Task: estimate the ML-r²SCAN result for the (110) surface of Li6Sb2Te7S (Pmn21).
Answer: adsorption energy of O by r2SCAN 0.84 eV

Task: estimate the ML-r2SCAN+U result for ZnTi<sub>2</sub>(PO<sub>4</sub>)<sub>3</sub> (P-1, triclinic).
Answer: formation energy -2.69 eV per atom

Q: What does ML-r2SCAN+rVV10 give for Zn(HF)<sub>2</sub>(AsF<sub>6</sub>)<sub>2</sub> (P-1, triclinic) (remark: without LO-TO splitting)?
A: The highest zone-center phonon frequency is 3177 cm⁻¹.

Q: What does ML-r²SCAN give for a Zn<sub>7</sub>Sn(O<sub>2</sub>)<sub>8</sub>(02-21) slab (R-3, rhombohedral) (from the bulk band edges)?
A: The ionization potential is 5.96 eV.